monoclinic calcium carbonate (CaCO3) in C2/c was studied in ML-r²SCAN, where its electron effective mass equals 2.04 mₑ.